1. NiNbPO$_{6}$ (P$\bar{3}$1c, No. 163), T = 300 K: ML-r²SCAN+U lattice thermal conductivity in 100 nm grains 4.1 W/(m K)
2. BaRh$_{2}$In$_{3}$ (Cmcm, No. 63): ML-r2SCAN rms Fermi velocity 4.3 ×10⁵ m/s